Rough figures, taken from calculations and perturbed at random

1. alpha-Al2O3 [R-3c], Ge on Al's site next to interstitial H: approximate hybrid DFT (HSE06) (+2/0) level relative to the valence band maximum 4.33 eV
2. monoclinic hafnium(IV) oxide [P21/c, no. 14], complex formed by Sn replacing Hf and Nb replacing Hf (SnHf–NbHf): approximate hybrid DFT (HSE06) E_bind for Fermi level at the host's own trapped hole's level (isolated defects minus complex) 0.33 eV
3. HfZrO4 [Pc], La on Zr's site next to a vacancy of O, an ordered alloy: approximate hybrid DFT (HSE06) E_bind for (La_Zr–V_O)• from La_Zr′ + V_O•• (isolated defects minus complex) 1.24 eV
4. hexagonal lanthanum sesquioxide [P-3m1, no. 164], diffusion of O-site S via O vacancies, q = 0: approximate DFT (r2SCAN) (remark: At the highest saddle the closed shell isn't the lowest electronic state; In r2SCAN a state with 2 unpaired electrons is lower at the lowest form or the saddle, and no path was calculated in it) E_mig within the (0 0 1) plane 2.71 eV
5. 4H-carborundum, complex formed by a F interstitial and P replacing Si (F_i–P_Si): approximate hybrid DFT (HSE06) (+2/0) level relative to the valence band maximum 0.37 eV
6. monoclinic zirconium(IV) oxide, complex formed by Si replacing Zr and Sc replacing Zr (SiZr–ScZr): approximate hybrid DFT (HSE06) (remark: some electrons of Sc_Zr–Si_Zr(-2) may be the host's own; some electrons of Sc_Zr–Si_Zr(-3) may be the host's own) (-2/-3) level relative to the valence band maximum 4.91 eV
7. bixbyite diindium trioxide [Ia-3, no. 206], complex formed by Ge replacing In and C replacing O (GeIn–CO): approximate hybrid DFT (HSE06) (remark: the host may rearrange around C_O–Ge_In(+7); C_O–Ge_In(+7) may not be converged; C_O(+6) may not be converged) E_bind for (C_O–Ge_In)••••••• from C_O•••••• + Ge_In• (isolated defects minus complex) -1.22 eV
8. diamond cubic Si [Fd-3m], In on Si's site next to Se on Si's site: approximate hybrid DFT (HSE06) (remark: at or just beyond a band edge in HSE06) (0/-1) level relative to the valence band maximum 1.53 eV
9. α-quartz silicon(IV) oxide [P3221, no. 154], complex formed by S replacing O and S replacing O (SO–SO): approximate hybrid DFT (HSE06) E_bind for (S_O–S_O)× from S_O× + S_O× (isolated defects minus complex) -0.05 eV
10. wurtzite gallium mononitride [P63mc, no. 186], complex formed by a F interstitial and Be replacing Ga (F_i–Be_Ga): approximate hybrid DFT (HSE06) (remark: Be_Ga–F_i can rearrange into a lower defect) (-1/-2) level relative to the valence band maximum 2.03 eV